Estimated by a model fitted to DFT

alpha-aluminum(III) oxide in R3̄c, complex formed by a Ni interstitial and substitutional S on the O site (Niᵢ–S(O)) / estimated hybrid DFT (HSE06) (remark: shallow levels aren't counted) / (5+/4+) transition level above the valence band: 0.15 eV
β-gallium sesquioxide, complex formed by substitutional N on the O site and substitutional Br on the O site (N(O)–Br(O)) / ML-hybrid DFT (HSE06) (remark: shallow levels aren't counted) / (+/0) donor level above the valence band: 1.94 eV
4H-carborundum, complex formed by a H interstitial and substitutional Ag on the Si site (Hᵢ–Ag(Si)) / ML-predicted hybrid DFT (HSE06) (remark: shallow levels aren't counted) / (+/0) donor level above the valence band: 0.25 eV
ordered Hf₀.₅Zr₀.₅O₂ in Pc, complex formed by a Cr interstitial and a Be interstitial (Crᵢ–Beᵢ), ordered alloy / ML-estimated hybrid DFT (HSE06) (remark: shallow levels aren't counted) / (−/2−) double acceptor level above the valence band: 5.16 eV